Estimated by a model fitted to DFT

Crystal	Symmetry	System	Method	Remark	Result
3C-gallium monophosphide	-	Be_Ga–Ti_Ga pair	surrogate HSE06	-	binding energy (positive if they attract) (between neutral defects) 1.37 eV
monoclinic InGaZnO4 (indium gallium zinc oxide)	No. 10	Be_In–Sn_In pair, ordered alloy phase	ML-HSE06	-	binding energy (positive if they attract) (Be_In(-1) + Sn_In(+1) → Be_In–Sn_In(0)) 0.38 eV
ordered zinc-blende As2GaIn	-	migration of the hafnium interstitial, q = +4	ML-r²SCAN	-	migration barrier 1.67 eV
monoclinic gallium sesquioxide	-	Cl_O–Cr_i pair	estimated HSE06	-	binding energy (positive if they attract) (Cl_O(+1) + Cr_i(+2) → Cl_O–Cr_i(+3)) -0.88 eV
wurtzite gallium mononitride	No. 186	Be_Ga–N_i pair	ML-predicted HSE06	-	binding energy (positive if they attract) (Be_Ga(0) + N_i(+2) → Be_Ga–N_i(+2)) 2.75 eV
wurtzite aluminium nitride	-	Mn_Al–Mn_Al pair	surrogate HSE06	shallow levels aren't counted	transition level above valence band (+2/+1) 0.77 eV
zinc-blende aluminium arsenide	No. 216	K_Al–V_Al pair	ML-estimated HSE06	shallow levels aren't counted	transition level above valence band (-1/-2) 1.35 eV
bixbyite yttrium sesquioxide	-	migration of the cobalt interstitial, q = -1	estimated r²SCAN	-	migration barrier 1.17 eV
rutile germanium(IV) oxide	-	diffusion of germanium-site iron via germanium vacancies, q = 0	ML-HSE06	-	migration barrier 3 eV
zircon-type hafnium(IV) silicate	-	N_O–F_i pair	ML-predicted HSE06	-	binding energy (positive if they attract) (N_O(-1) + F_i(-1) → N_O–F_i(-2)) -0.38 eV
beta-trisilicon tetranitride	-	Cd_Si–Ge_Si pair	estimated HSE06	shallow levels aren't counted	transition level above valence band (0/-1) 0.83 eV
rhombohedral lithium metatantalate	-	migration of the arsenic interstitial, q = +5	estimated r²SCAN	-	migration barrier 2.98 eV